Ti(0001) on top of ScPO4(100) (zircon structure) by ML-r2SCAN+rVV10 with HSE06 band edges → electron barrier 1.77 eV
TlInSe2(100)/CdZnTe2(112) [zincblende (110)] by ML-r2SCAN+rVV10 with HSE06 band edges → valence offset (film less substrate) -0.49 eV
cubic GeTe(110) grown on AgLaOS(001) by ML-r2SCAN+rVV10 (remark: this method failed a lab check) → work of separation 0.99 J/m²
amorphous Ge60Al32Ti8 oxide by ML-DFT-HSE06 (remark: a learned potential made the glass) → predicted gap with tail states 4.67 eV
orthorhombic CH5FO4PCr (space group P2_12_12_1) by ML-r2SCAN+rVV10 → formation energy -1.44 eV/atom
orthorhombic Tl2Ag2GeS4 (space group C222) by ML-DFT-r2SCAN (remark: without LO-TO splitting) → highest zone-center phonon 377 cm-1
melt-quenched amorphous titanium yttrium silicon tantalum oxide (Y/(Ti+Y+Si+Ta) = 0.16, Si/(Ti+Y+Si+Ta) = 0.11, Ta/(Ti+Y+Si+Ta) = 0.08) by ML-DFT-r2SCAN (remark: a learned potential made the glass) → static dielectric constant 22.7
Sr3Hf2ZrSc3Ga3 (space group F-43m) by ML-DFT-r2SCAN → plasma frequency 1.79 eV
cubic magnesium iodide (space group P2_13) by ML-PBE0 (remark: without LO-TO splitting) → highest zone-center phonon 250 cm-1
orthorhombic MoPdO4 (space group Cmmm), (010) facet by an ML model of the study of adsorption in HSE06 (starting from r2SCAN+rVV10's structures) → adsorption energy of H by HSE06 -0.81 eV
monoclinic K3LuCl6 (space group P2_1/c) by ML-r2SCAN+rVV10 (remark: without LO-TO splitting) → highest zone-center phonon 269 cm-1
tetragonal CuHg2AlS4 (space group I-42m) by ML-r2SCAN+rVV10 → predicted band gap 0.47 eV
TaN(10-10) [P-62m]/NaYS2(0001) interface by ML-r2SCAN+rVV10 with HSE06 band edges (remark: this method failed a lab check) → electron barrier 0.28 eV
Pb(111) on MoB2(10−14) (rhombohedral MoB2 structure) by ML-r2SCAN+rVV10 (remark: this method failed a lab check) → work of separation 1.63 J/m²
orthorhombic V4Fe2Si5 (space group Ibam), (101) facet by ML-DFT-r2SCAN → surface energy 2.11 J/m2
trigonal BaNbV2O8 (space group P-3m1) by ML-r2SCAN+U+rVV10 → plasma frequency 1.51 eV
solid solution of scandium in copper at a temperature of 550 K by ML-DFT-r2SCAN → free energy of segregation to grain boundaries -0.83 eV
tetragonal MgPd2Si (space group I4/mmm), (301) facet by ML-DFT-r2SCAN → work function 4.17 eV
TiN(001) on top of NaTaO3(120) (orthorhombic perovskite structure) by ML-r2SCAN+rVV10 (remark: this method failed a lab check) → work of separation 0.91 J/m²
cubic LaAlO3(110)/KAs(010) by ML-r2SCAN+rVV10 with HSE06 band edges → valence offset (film less substrate) -3.87 eV
cubic Ti7SnN8 (space group Fm-3m) by ML-r2SCAN+rVV10 → shear modulus 148 GPa
KGdMo2O8 (space group P-1), (010) surface by ML-DFT-r2SCAN → adsorption energy of H2O by r2SCAN -0.86 eV
orthorhombic ZnMoTeO6 (space group P2_12_12), Nb atom occupying a Mo lattice site (Nb_Mo), growth conditions giving the lowest defect formation energy by ML-r2SCAN+rVV10 with HSE06 band edges (remark: further charges may be stable) → formation energy with Fermi level in mid gap 1.73 eV
solid solution of selenium in copper at a temperature of 900 K by ML-DFT-r2SCAN → free energy of segregation to grain boundaries -0.78 eV